A machine-learned model estimated all of the following values to approximate the stated functional; they are not calculations or measurements. Some random noise has been added.

System: substitutional Ga on the Si site neighboring substitutional Pt on the Si site in zinc-blende Si0.5Ge0.5 (ordered mixed crystal); functional: ML-hybrid DFT (HSE06); binding energy Eb (neutral defects, energy cost of separating the pair): 0.38 eV.
What does ML-DFT (r2SCAN) give for the impurity-modified work of separation of the Ag(001)/BaF$_{2}$(111) (fluorite structure) interface with fluorine at a coverage of 3/4 ML (remark: not checked against measurements)? about 0.58 J m⁻².
The ML-DFT (r2SCAN) number for the work of separation (relaxed, with the impurity staying on whichever surface gives the lower energy) of Ce(111) on ZrC(001) (rock salt structure) with a sheet density of 1.4e15 chlorine atoms per cm² between them (remark: not checked against measurements) is 0.48 J m⁻².
Property: segregation energy (dopant energy at the best interface site minus that inside the semiconductor); system: tantalum at an interstitial site at the plane of contact between PdCu$_{3}$ and Si(111) (remark: an idealized interface); ML-DFT (r2SCAN) value: -2.08 eV.
We consider tellurium on the Si sublattice sitting between the Mg film and the Si(111) surface (remark: an idealized interface), for which the ML-DFT (r2SCAN) segregation energy (best interface site versus semiconductor bulk, negative values favour pile-up) is about -1.42 eV.
Applied to Be on Ge's site next to interstitial Cu in diamond-cubic Ge (Fd-3m), ML-hybrid DFT (HSE06) gives the association energy (energy released on pairing) for neutral pair from neutral constituents as 1.3 eV.
We report the ML-DFT (r2SCAN) segregation energy (final minus initial energy as the dopant leaves the semiconductor interior for the best interface site) for an extra manganese atom between lattice sites at the plane of contact between NbGe$_{2}$ and Si(110) (remark: an idealized interface) as about -1.77 eV.
Turning to a tantalum dopant on a molybdenum site adjacent to interstitial sulfur (Ta(Mo)–S(i)) in molybdenite (MoS2) (P63/mmc), the ML-hybrid DFT (HSE06) E_bind (neutral pair from neutral constituents, > 0 is attractive) amounts to about 0.3 eV.
